crystal & symmetry & method & remark & highest optical phonon frequency at Γ [cm^-1] \\
\hline
Bi$_5$K$_2$O$_{10}$Rb$_3$ & Cm & ML-r2SCAN & without LO-TO splitting & 642 \\
Ca$_5$Lu$_2$O$_8$ & Immm & ML-r2SCAN & without LO-TO splitting & 561 \\